These calculated values have been blurred a little, so none is exact.

The approximate r2SCAN with HSE06 band edges number for the Schottky barrier to the valence band of the BeTe(110)–Pt interface (remark: this method failed a lab check: a barrier's change between two contacts on one III–V crystal; this method failed a lab check: a barrier's change between two nitrides or other such compounds on Si or Ge) is 0.06 eV.
Note that the approximate r2SCAN+rVV10 with HSE06 band edges Schottky barrier to the valence band for a ScAs(100) contact on Sb₂S₃(100) (remark: this method failed a lab check: a barrier's change between two metals on one substrate) is 1.99 eV.
For a system consisting of a-Y₀.₆Al₀.₄O₁.₅/1L MoS₂ (remark: a learned potential made the glass; this method failed its lab check), the approximate r2SCAN with hybrid band edges hole tunneling barrier is 1.3 eV.
Entry for the β-Ga₂O₃(001)–TiSi₂ interface (remark: this method failed its lab check): approximate r2SCAN with HSE06 band edges Schottky barrier to the valence band = 4.56 eV.
This section concerns the GaN(0001)–ZrCr₂ interface (remark: this method failed its lab check), whose Schottky barrier to the valence band in approximate r2SCAN with HSE06 band edges is about 2.58 eV.
Approximate r2SCAN+rVV10 with HSE06 band edges Schottky barrier to the valence band for a FeNi₃(111) contact on GeSb₂Te₄(0001) (remark: this method failed a lab check: a barrier's change between two metals on one substrate): 0.23 eV.
As for a PrHg(100) contact on tetragonal GeO₂(100) (remark: this method failed a lab check: a barrier's change between two metals on one substrate; 4f levels left out), the Schottky barrier to the valence band with approximate r2SCAN+rVV10 with HSE06 band edges comes out at about 3.5 eV.
The approximate r2SCAN with hybrid band edges data give the hole tunneling barrier for amorphous Ta0.8Sn0.2O2.4 on monolayer WSe2 (remark: a learned potential made the glass; this method failed its lab check) as 2.59 eV.
The Schottky barrier to the valence band obtained with approximate r2SCAN with HSE06 band edges for VW in contact with a-ZrO₂ (remark: a learned potential made the glass; doubtful) is 3.9 eV.
Within approximate r2SCAN with hybrid band edges, the hole tunneling barrier for amorphous Hf0.8Zr0.2O1.45N0.36 on Si (remark: a learned potential made the glass; this method failed its lab check) comes to about 2.25 eV.
Our approximate r2SCAN with HSE06 band edges estimate of the Schottky barrier to the valence band for the O-terminated diamond(001)–Cu interface (remark: this method failed its lab check) is about 2.0 eV.
Approximate r2SCAN+rVV10 with HSE06 band edges Schottky barrier to the valence band for a HoTe(100) contact on Y₃Al₅O₁₂(100) (remark: this method failed a lab check: a barrier's change between two metals on one substrate; 4f levels left out): about 5.22 eV.
The approximate r2SCAN with HSE06 band edges Schottky barrier to the valence band for the F-terminated diamond(111)–Pd₂Si interface (remark: this method failed its lab check) is about 4.58 eV.
Approximate r2SCAN+rVV10 with HSE06 band edges predicts the Schottky barrier to the valence band for a PaN(110) contact on rhombohedral GeTe(11-20) (remark: this method failed a lab check: a barrier's change between two metals on one substrate) to be 0.13 eV.
What does approximate r2SCAN+rVV10 with HSE06 band edges give for the Schottky barrier to the valence band of 1L BiOBr supported on Hf(0001) (remark: this method failed a lab check: a barrier's change between two contacts, against spectra)? 4.0 eV.
Evaluating the Schottky barrier to the valence band for IrGe on CdTe(001) (remark: this method failed a lab check: a barrier's change between two contacts on one III–V crystal; this method failed a lab check: a barrier's change between two nitrides or other such compounds on Si or Ge) with approximate r2SCAN with HSE06 band edges gives about 0.9 eV.
Next is the 6H-SiC(0001)–ErAs interface (remark: this method failed its lab check; 4f levels left out), where approximate r2SCAN with HSE06 band edges puts the Schottky barrier to the valence band at 0.8 eV.
For the Schottky barrier to the valence band for the diamond(111)–TiNi₃ interface (remark: this method failed its lab check), the approximate r2SCAN with HSE06 band edges value is 1.05 eV.
